Machine-learning estimates, not calculations

cubic calcium telluride (100) on a δ-ZnCl2 (010) substrate | surrogate r2SCAN+rVV10 | W_sep: 0.8 J/m2
tetragonal MnPd (110) on an orthorhombic Ir2Si (001) substrate | surrogate r2SCAN+rVV10 | W_sep: 3.6 J/m2
orthorhombic zirconium monosilicide (001) on an orthorhombic aluminum titanate (010) substrate | surrogate r2SCAN+rVV10 (remark: this method failed a lab check: work of separation) | W_sep: 1.6 J/m2
β-ZrMo2O8 (20-1) on a cubic zinc sulfide (111)A substrate | surrogate r2SCAN+rVV10 | W_sep: 1.14 J/m2
cubic ZrRu (110) on a cubic antiperovskite Ca3PN (100) substrate | surrogate r2SCAN+rVV10 (remark: this method failed a lab check: work of separation) | W_sep: 2.13 J/m2
β-Ta2N (10-10) on an orthorhombic chrome carbide (001) substrate | surrogate r2SCAN+rVV10 | W_sep: 4.56 J/m2
cubic YNiBi (100) on a hexagonal boron nitride (0001) substrate | surrogate r2SCAN+rVV10 | W_sep: 0.47 J/m2
hexagonal Mn5Ge3 (10-10) on a cubic sodium bromide (110) substrate | surrogate r2SCAN+rVV10 (remark: this method failed a lab check: work of separation) | W_sep: 0.5 J/m2
rhombohedral Ti8C5 (0001) on a cuprite cuprous oxide (111) substrate | surrogate r2SCAN+rVV10 (remark: this method failed a lab check: work of separation) | W_sep: 5.46 J/m2
tetragonal dizirconium silicide (101) on a β-BaCu4S3 (010) substrate | surrogate r2SCAN+rVV10 (remark: this method failed a lab check: work of separation) | W_sep: 1.81 J/m2
I4/mmm BaO2(110) on I-42d CuAlS2(101) | surrogate r2SCAN+rVV10 | W_sep: 0.73 J/m2
P42/mnm TaO2(101) on P-3m1 HfSe2(0001) | surrogate r2SCAN+rVV10 (remark: this method failed a lab check: work of separation) | W_sep: 0.62 J/m2